CdIn4Sb4Se (I-4); ML-r2SCAN+rVV10; rigidity modulus: 19.8 GPa
tetragonal Mg7Si3Bi2PdO18 (I-4); ML-DFT-HSE06; static k value: 16.4
tetragonal MgZnGe2P4 (I-4); ML-HSEsol (remark: without LO-TO splitting); maximum zone-center phonon frequency (no LO-TO splitting): 414 cm-1
Zr3Ru gate electrode on a-Al2O3, with 2 O/nm² at the interface; ML-DFT-r2SCAN (remark: a learned potential made the glass); work per unit area to separate the interface without relaxation: 3.26 J m-2
monoclinic NiHfO4(0 1 0) surface (P2/c); ML-DFT-r2SCAN; surface energy per unit area: 1.36 J m-2
monoclinic Li6Y(BO3)3 (P21/c), carbon substituting for oxygen, in the growth that favours it most; ML-r2SCAN with HSE06 band edges (remark: further charges may be stable); defect formation energy at mid-gap: 4.00 eV
monoclinic Rb3PuO4(OH)2·H2O (P21/c); ML-r2SCAN+U (remark: without LO-TO splitting); maximum zone-center phonon frequency (no LO-TO splitting): 3560 cm-1
CsTmCdTe3 (Cmcm), (010) surface; ML-r2SCAN+rVV10 (remark: 4f levels left out); ionisation energy: 2.79 eV